ML estimates for known or invented materials (not calculations)

Lu₃Pd₂Ga₉(101) [Immm]; ML-r2SCAN; work function Φ 4.1 eV
Hf5Zr4ScSi2P12 [C2/m], (100) surface; ML-r²SCAN+rVV10; work function Φ 4.7 eV
W₃Mn(321) [Pm3̄n]; ML-r2SCAN; work function Φ 4.3 eV
Ca₂NiAg(102) [Amm2]; ML-r2SCAN; work function Φ 3.0 eV